Q: What does ML-r²SCAN with HSE06 band edges give for a potassium monovacancy (V_K) in monoclinic potassium cadmium aluminum phosphide (KCdAlP2) (P2/m, No. 10) (remark: further charges may be stable)?
A: The transition level above valence band (0/-1) is 0.0 eV.